Neural-network predictions for known or invented materials (not simulated directly).

- LaMg₂Si₂ (I4/mmm, no. 139): ML-r²SCAN (remark: without LO-TO splitting) highest Γ-point phonon frequency 381 cm⁻¹
- InₓGa₁₋ₓAs (x = 0.625)/In₀.₅Al₀.₅As₀.₉₃₇₅Sb₀.₀₆₂₅ heterojunction on a (110) GaAs substrate: ML-HSE06 + spin-orbit coupling (remark: this method failed a lab check) conduction band offset ΔEc (positive if lower in In₀.₆₂₅Ga₀.₃₇₅As) 0.39 eV
- BaF₂(100) slab (P4₂/mnm, no. 136), from the bulk band edges: ML-r²SCAN VBM depth below vacuum 7.94 eV
- Pd₃W/Al₂O₃ gate stack, interfacial oxygen 4.5 nm⁻²: ML-r²SCAN (remark: a learned potential made the glass; this method failed a lab check) effective gate work function φm,eff 5.43 eV
- Fe₀.₆₆C₀.₂₁Ga₀.₁₃ glass: ML-r²SCAN (remark: a learned potential made the glass) mass density (ρ) 7.33 g cm⁻³
- MgHgZn₂Se₄ (I-42m, no. 121), Al at the Mg position: ML-r2SCAN+rVV10 with HSE06 band edges (remark: further charges may be stable) (+1/0) defect level above the top of the valence band 1.95 eV
- crystalline RuWC₂/HfSiO₄ gate stack: ML-r²SCAN (remark: a learned potential made the glass) work per unit area to separate the interface without relaxation 0.75 J m⁻²
- ScAuSb₄Se₈ (R3m, no. 160): ML-r2SCAN+rVV10 valence-band hole effective mass 0.77 mₑ
- Ca3WO6 (Cmc21): ML-r²SCAN static k value 12.7
- In2Sn (Pnma): ML-r²SCAN electron-phonon resistivity at 300 K 24.0 micro-ohm cm
- C2/m MgV₂O₆(001)/P4/n SrBr₂(001) heterojunction: ML-r2SCAN+rVV10 with HSE06 band edges valence band offset ΔEv (positive if lower in SrBr₂) -1.12 eV
- LaS/Ge(001) interface: ML-r²SCAN interfacial energy per unit area (γ_int) 0.66 J m⁻²